Machine-learning estimates, not calculations

tetragonal CoGa₃(111) covered by hexagonal Ti(0001) by ML-r2SCAN+rVV10 => work of separation per unit area 3.8 J/m2
tetragonal Ba₂Nb₅O₉(001) covered by tetragonal Sr₂Nb₅O₉(001) by ML-r2SCAN+rVV10 => work of separation per unit area 2.7 J/m2